# Estimates from a network trained on simulations for known or invented materials (not first-principles results)

Formula, Space group, Method, Remark, Result
I4/mcm Zr2Si(001) on P63/mmc MoTe2(0001), -, ML-r2SCAN+rVV10 with HSE06 band edges, this method failed a lab check, hole barrier 0.83 eV
BeFe4WTiSi, I41md, ML-HSE06, -, electronic polarisability 16.3 Å³ per formula unit
Sn4Rh4Sc2Y, Immm, ML-r2SCAN, -, resistivity times mean free path 23.0 ×10⁻¹⁶ Ω m²
SiGe (Ge fraction 0.875)/SiGe (Ge fraction 0.375) heterojunction on a (110) GaAs0.5625Sb0.4375 substrate, -, ML-HSE06+SOC, -, predicted second layer's gap 0.498 eV
FeNaAt4, P212121, ML-r2SCAN+U+rVV10, -, Curie Weiss temperature -140 K
barium cyanamide (10-14) surface, R-3m, ML-r2SCAN, -, filled surface states above valence top 0.251 eV
KCaP, P4/nmm, ML-r2SCAN+rVV10, -, elastic constant (C44) 9.7 GPa
Zn8Zr21Hf3C28N4, P-3m1, ML-r2SCAN, -, elastic constant (C13) 105 GPa
Sr4B7Ir4O7, Imma, ML-r2SCAN, -, mean sound speed 3.34 km/s
Cu3Co2Cs6Fr9F30, P-1, ML-r2SCAN shifted to the HSE06 gap, -, efficiency of an ideal solar cell 0.5 μm thick by direct absorption 9.2 %
TeWSeO2, P3m1, ML-r2SCAN, -, vibrational free energy (600 K) -114 meV/atom
Ga3Na4Si3O12Cl sodalite, -, ML-r2SCAN, -, mean phonon frequency 412 cm-1